Properties predicted by machine learning for real and hypothetical materials (not first-principles results):

When rhombohedral YZr<sub>6</sub>Te<sub>3</sub> (R-3m, rhombohedral) is calculated with ML-r²SCAN+rVV10 (remark: probably metallic, and in good metals electrons carry most of the heat), the minimal lattice thermal conductivity (k<sub>min</sub>) is 0.62 W/m·K.

When tetragonal Y<sub>5</sub>RhHf<sub>4</sub> (P4/mmm, tetragonal) is calculated with ML-r²SCAN, the reflectance at a wavelength of 450 nm is 47 %.